These calculated values have been blurred a little, so none is exact

Formula  Space group  System  Functional  Remark  Result
baddeleyite (zirconia)  -  complex formed by substitutional Hf on the Zr site and substitutional Sc on the Zr site  approximate DFT-HSE06  -  E_bind (Fermi energy at the conduction band edge, isolated defects minus complex) 0.01 eV
wurtzite aluminum nitride  P6_3mc  complex formed by substitutional C on the N site and substitutional Ga on the Al site  approximate DFT-HSE06  C_N–Ga_Al(+5) may not be converged; C_N(+5) may not be converged  E_bind (C_N^{•••••} + Ga_Al^{×} -> (C_N–Ga_Al)^{•••••}, isolated defects minus complex) 1.06 eV
monoclinic hafnium oxide  P2_1/c  complex formed by substitutional Al on the Hf site and a Cu interstitial defect  approximate DFT-HSE06  the host may rearrange around Al_Hf(+1)  E_bind (Fermi level at the host's own trapped hole's level, isolated defects minus complex) 1.06 eV
4H-silicon carbide  P6_3mc  complex formed by a Si monovacancy and a H interstitial defect  approximate DFT-HSE06  v_Si–H_i can rearrange into a lower defect  (2-/1-) CTL above the VBM 2.03 eV
wurtzite gallium nitride  P6_3mc  complex formed by substitutional S on the N site and substitutional Zn on the Ga site  approximate DFT-HSE06  -  E_bind (Fermi energy at the conduction band edge, isolated defects minus complex) 0.67 eV
MoS2  P63/mmc  Au migration by the interstitial mechanism, bulk 2H, charge +1  approximate DFT-HSE06  r2SCAN's barrier changed by -0.11 eV from the smaller supercell to the larger, so it may not be converged in the cell's size  migration barrier in the (0 0 1) plane 0.36 eV
zinc-blende AlAs  F-43m  Be on Al's site next to a vacancy of As  approximate DFT-HSE06  -  (1-/0) CTL above the VBM 1.72 eV
β-Si3N4  P63/m  Hf on Si's site next to Hf on Si's site  approximate DFT-HSE06  -  E_bind (Hf_Si′ + Hf_Si^{×} -> (Hf_Si–Hf_Si)′, isolated defects minus complex) 1.02 eV
disilicon dinitride oxide  Cmc2_1  He_i migration, orthorhombic, neutral  approximate DFT-HSE06  -  migration energy (E_m) parallel to [0 0 1] 0.46 eV
lanthanum aluminate  R-3c  W_i migration, rhombohedral, +2 charge state, unpaired electrons: 2  approximate DFT-r2SCAN  If the spin changes on the way, to 0 unpaired electrons, the barrier in r2SCAN could be as low as 1.05 eV, or lower if opposite spins part; If the spin changes on the way, to 0 unpaired electrons, the barrier in HSE06 could be as low as 1.02 eV, or lower if opposite spins part  migration energy (E_m) parallel to [1 2 -1] 1.31 eV
HZO  Pc  complex formed by substitutional La on the Hf site and an O monovacancy, alloy in an ordered configuration  approximate DFT-HSE06  -  (0/1+) CTL above the VBM 3.65 eV
C  Fd-3m  B on C's site next to interstitial H  approximate DFT-HSE06  -  E_bind (B_C′ + H_i^{×} -> (B_C–H_i)′, isolated defects minus complex) 0.1 eV
alpha-tin monoxide  -  complex formed by substitutional Ga on the Sn site and substitutional N on the O site  approximate DFT-HSE06  -  E_bind (Ga_Sn^{•} + N_O′ -> (Ga_Sn–N_O)^{×}, isolated defects minus complex) 0.11 eV
bixbyite In2O3  Ia-3  Hf on In's site next to N on O's site  approximate DFT-HSE06  Hf_In–N_O(+5) has rearranged away from the named sites; Hf_In–N_O(+5) may not be converged; Hf_In–N_O(+3) has rearranged away from the named sites  (3+/5+) CTL below the CBM 2.41 eV
diamond cubic Si  Fd-3m  Te on Si's site next to Te on Si's site  approximate DFT-HSE06  -  (1+/2+) CTL above the VBM 0.59 eV
hafnon (hafnium silicate)  -  complex formed by substitutional Al on the Si site and a H interstitial defect  approximate DFT-HSE06  -  (0/1+) CTL above the VBM 0.09 eV